Neural-network predictions (not calculations):

Within ML-r2SCAN+rVV10, Nb2Bi5Sb2As3 (space group Pm) is found to have a bulk modulus of 57 GPa.
Within ML-r²SCAN, the Ta5Si4(0001) surface (space group R-3m) is found to have a surface energy of 2.01 J/m².
a RbPrSe2(10-14)/hexagonal MoTe2(0001) junction, lattice match 2 was studied in ML-r2SCAN+rVV10 with HSE06 band edges (remark: 4f levels left out), where its valence offset (film less substrate) equals -0.01 eV.
Within ML-r2SCAN with HSE06 band edges, fluorine incorporated on the oxygen sublattice (F_{O}) in Zr2WO4(PO4)2 (zirconium tungstate phosphate) (space group Pbcn) (remark: further charges may be stable) is found to have a transition level above valence band (+1/0) of 3.94 eV.
Y3Sc2Ag15S15 (space group Cccm) was studied in ML-HSE, where its electronic permittivity equals 6.93.
Within ML-r²SCAN, LaNbSb8Ir2Rh2 (space group Cmc21) is found to have an estimated band gap of 0.00 eV.
the Dy3Ir7Bi2(01-18) surface (space group R-3m) was studied in ML-r²SCAN, where its work function equals 4.01 eV.
Within ML-r²SCAN, amorphous Si0.72Ti0.16Mg0.12O0.681N0.799 (remark: a learned potential made the glass) is found to have a static dielectric constant of 9.6.
Within ML-r2SCAN with HSE06's shift, amorphous Si0.7Al0.3O0.381N0.979 (remark: a learned potential made the glass; this method failed a lab check) is found to have an estimated Tauc gap of 4.82 eV.
the CuZnS2(101) surface (space group C2/m) was studied in ML-r²SCAN, where its surface energy equals 0.35 J/m².
the junction between In0.9375Ga0.0625P0.5Sb0.5 and In0.1875Al0.8125As0.125Sb0.875, coherently strained to (001)-oriented GaSb was studied in ML-HSE06+SOC (remark: this method failed a lab check), where its electron barrier from the first layer into the second equals 0.90 eV.
Within ML-r²SCAN, the (001) surface of CuTaF8 (space group Pmmn) (from the bulk band edges) is found to have an ionization energy of 10.25 eV.